Predictions of a model fitted to DFT for possibly hypothetical materials (not simulated directly)

ML-r²SCANh predicts that HfSnNb<sub>2</sub>(SbO<sub>4</sub>)<sub>6</sub> (R3, No. 146) has a predicted E<sub>g</sub> of 3.92 eV.